* AgInSe2(110) (I-42d) grown on Cu2CdGeSe4(001) (I-42m): ML-r2SCAN+rVV10 with HSE06 band edges valence band offset ΔE_v (positive if lower in Cu2CdGeSe4) -0.45 eV
* La2O3(01-11) (P-3m1) grown on SrWO4(001) (I41/a): ML-r2SCAN+rVV10 with HSE06 band edges valence band offset ΔE_v (positive if lower in SrWO4) 1.61 eV
* Co2 Ru1 Zr6 in Immm, no. 71: ML-r²SCAN plasma energy 2.00 eV
* Re(0001) on HfSiO4(101) (zircon structure): ML-r2SCAN+rVV10 with HSE06 band edges Φ_Bn 3.54 eV